Output of a DFT surrogate for known or invented materials

ML-RPBE run on (100)-oriented Sr4TmGa2SiRu7 surface [P4mm, #99] finished: adsorption energy of atomic nitrogen at the GGA-RPBE level = -0.99 eV
ML-RPBE run on Mg6Be2Zn7O15 [P3], (10-12) surface finished: adsorption energy of atomic nitrogen at the GGA-RPBE level = 2.11 eV
ML-RPBE run on (001)-oriented GdMg2Si surface [P4/mmm, #123] finished: energy of adsorption of COOH (GGA-RPBE) = -1.49 eV
ML-RPBE run on (0001)-oriented CrRu4Ga2Al surface [R-3m, #166] finished: energy of adsorption of OOH (GGA-RPBE) = 3.03 eV
an ML model of the study of adsorption in HSE06 (starting from r²SCAN+rVV10's structures) run on (110)-oriented MgCu2-type ZrW2 surface finished: H adsorption energy (HSE06) = -1.16 eV
an ML model of the study of adsorption in HSE06 (starting from r²SCAN+rVV10's structures) run on (10-12)-oriented SrSn3O4 surface [P-62c, #190] finished: O adsorption energy (HSE06) = 1.50 eV
ML-RPBE run on (0001)-oriented MnHf4N3 surface [P63/mmc, #194] finished: adsorption energy of atomic oxygen at the GGA-RPBE level = -2.97 eV
an ML model of the study of adsorption in HSE06+D4 (starting from r²SCAN's structures) run on (103)-oriented MnCoAl2 surface [P4/mmm, #123] finished: HSE06+D4 adsorption energy of hydrogen = -0.78 eV